Surrogate-model predictions

polar orthorhombic hafnium oxide, Ni interstitial migration, 3+ charge state by ML-estimated HSE06 → migration barrier 3.08 eV
4H-silicon carbide in P63mc, N at an interstitial site adjacent to a substitutional Ga impurity at the Si site by surrogate HSE06 → binding energy (positive if they attract) (Fermi level at the conduction band's bottom) -0.55 eV